A fitted model's guesses (not first-principles results).

formula; space group; system; method; remark; result
P-3m1 BaMg2As2(10-11) on I-42d CdGeAs2(101); -; -; ML-r²SCAN+rVV10 with HSE06 band edges; -; valence band offset (BaMg2As2 relative to CdGeAs2) -0.10 eV
amorphous 69.3SiO2·20.3Y2O3·10.5Al2O3; -; -; an ML model of a learned potential; -; density 3.29 g cm⁻³
Hf4Mg3CdBr24; Pmc21; -; ML-r²SCAN+rVV10; -; enthalpy of formation -1.56 eV per atom
YScVO4; Pnma; -; ML-r²SCAN+U+rVV10; -; G-modulus 82 GPa
Zn3CuP6Au2; Amm2; -; ML-DFT-r2SCAN; -; enthalpy of formation -0.15 eV per atom
SrMgMn2O6(010) surface; Pmc21; from the bulk band edges; ML-DFT-HSE06; -; ionization energy 7.17 eV
Al(001)–ZrO2(110) (polar orthorhombic hafnia structure) interface; -; -; ML-r²SCAN+rVV10; this method failed a lab check; interface separation energy 1.42 J/m^2
PdGaTaO6; P42nm; -; ML-DFT-r2SCAN; -; high-frequency dielectric constant 6.99